Machine-learning estimates, not calculations

1. cubic BN, S_N-Y_B complex: surrogate HSE06 (remark: shallow levels aren't counted) transition level above valence band (+2/+1) 0.13 eV
2. GaSb (F-43m), migration of interstitial Ru, zinc-blende, charge 0: surrogate r2SCAN migration barrier 0.77 eV
3. wurtzite GaN, Be at an interstitial site adjacent to Hf substituting for Ga: ML-HSE06 (remark: shallow levels aren't counted) ε(+3/+1) − E_V 2.84 eV
4. zinc-blende CdTe, complex of a Sc_Cd substitution and an iron interstitial: estimated HSE06 neutral-state association energy 0.1 eV
5. α-quartz SiO2 (P3221), nearest-neighbor pair of interstitial Li and interstitial F: estimated HSE06 (remark: shallow levels aren't counted) energy of the 0/-2 transition above the valence band top 7.61 eV
6. zinc-blende InP, Fe atom at an interstitial site beside Cd at an In site: ML-HSE06 defect-pair binding energy for Cd_In(-1) + Fe_i(+1) → Cd_In–Fe_i(0) 0.52 eV
7. tetragonal SrTiO3, Fe_Ti substitution paired with an yttrium atom occupying a titanium site: ML-estimated HSE06 (remark: shallow levels aren't counted) 0/-2 thermodynamic level (from VBM) 0.94 eV
8. rutile SnO2, Be on the Sn sublattice and Li on the Sn sublattice on neighbouring sites: estimated HSE06 pair binding energy at total charge -4 -0.68 eV
9. Sc2O3 (Ia-3), carbon hopping via vacancies, bixbyite, on O's site, paired with a vacancy of O, charge -2: ML-r2SCAN hopping barrier for long-range diffusion 3.45 eV
10. 4H-SiC (P63mc), Au_C-N_C pair: surrogate HSE06 binding energy (attraction positive) for Au_C(0) + N_C(+1) → Au_C–N_C(+1) 0.49 eV
11. argutite (GeO2), extra Ge atom between lattice sites next to the Li_i defect: estimated HSE06 stabilization energy of the pair in Ge_i(+4) + Li_i(+1) → Ge_i–Li_i(+5) -1 eV
12. bulk 2H-WS2, Ta interstitial [+5]: estimated HSE06 rate-limiting migration barrier 1.4 eV